Machine-learning estimates, not calculations

{"compound": "F-43m InP(100) on C2/c MgGeO3(110)", "method": "estimated r2SCAN+rVV10", "work of separation [J m-2]": 0.59}
{"compound": "SrCuAs(0001) on top of MgO(100)", "method": "estimated r2SCAN+rVV10", "work of separation [J m-2]": 0.36}
{"compound": "TiIr3(110) on top of Nb4AlC3(0001)", "method": "estimated r2SCAN+rVV10", "work of separation [J m-2]": 5.85}
{"compound": "Co2Al9(001) on top of HoHg(110)", "method": "estimated r2SCAN+rVV10", "work of separation [J m-2]": 2.42}
{"compound": "Pnnm FeAs2(010) on R-3 CaPdF6(11-20)", "method": "estimated r2SCAN+rVV10", "work of separation [J m-2]": 1.9}
{"compound": "YTaO4(010) on top of Ag3PSe4(010)", "method": "estimated r2SCAN+rVV10", "work of separation [J m-2]": 0.46}
{"compound": "BaTe(100) on top of CrSBr(001)", "method": "estimated r2SCAN+rVV10", "work of separation [J m-2]": 0.27}
{"compound": "Mo2C(101) on top of ThSiO4(100)", "method": "estimated r2SCAN+rVV10", "remark": "this method failed a lab check: work of separation", "work of separation [J m-2]": 1.72}